Machine-learning estimates for real and hypothetical materials

ML-r2SCAN gives ZnNi9La2 in P4mm, #99 a shear modulus of 55 GPa.

ML-r2SCAN+D4 gives Sn2Te7 in P2_1/m, #11 a shear modulus of 12 GPa.